Sr2Al6InSb [C2/m, monoclinic] by ML-r²SCAN → width of hyperbolic range 0.000 eV
ScPbSe [P3m1] by ML-r²SCAN → width of hyperbolic range 0.320 eV
TeTaAl2As2 [P4mm, tetragonal] by ML-r²SCAN → width of hyperbolic range 0.102 eV
SrMgPt2 [R-3m, rhombohedral] by ML-r²SCAN → width of hyperbolic range 0.000 eV
Ag5Co3 [Cmmm, orthorhombic] by ML-r²SCAN → width of hyperbolic range 0.000 eV
Ta20Zn7In7 [I-42d, tetragonal] by ML-r²SCAN → width of hyperbolic range 0.000 eV
Mn4NbZn2Rh [P-4, tetragonal] by ML-r²SCAN → width of hyperbolic range 0.000 eV
SrY6Ge2 [P4/mmm] by ML-r²SCAN → width of hyperbolic range 0.000 eV